According to ML-r2SCAN on a learned potential's paths, V_O migration in aluminum niobate [C2/m] (ion charge: -2, path: the easiest) has a migration energy of 0.85 eV.
According to ML-r2SCAN meta-GGA, the V_Sb× defect in LaNi₂Sb₂ [I4/mmm] (Sb-rich conditions) has a formation energy E_f of 1.84 eV.
According to ML-r2SCAN meta-GGA, MoSi₆₃ [P4̄3m] has an effective mass of holes of 0.59 m0.
At the ML-r2SCAN meta-GGA level, strontium magnesium disilicate [P4̄2₁m] shows a shear modulus of 48.0 GPa.
At the ML-r2SCAN meta-GGA level, Nb5Si3 on InAlP2(001) shows an interface energy of 0.74 J/m^2.
According to ML-r2SCAN meta-GGA, Cd3GeSe2F6 [C2/m] has an effective mass of holes of 1.99 m0.
According to ML-HSE06 hybrid DFT, the Se_P defect in BaSi₇P₁₀ [P1] (remark: further charges may be stable) has a charge-state transition level (+/0) referenced to the VBM of 1.35 eV.
At the ML-r2SCAN meta-GGA level, ZnTiMoO₆ [P4̄2₁m] shows a high-frequency dielectric constant ε∞ of 6.29.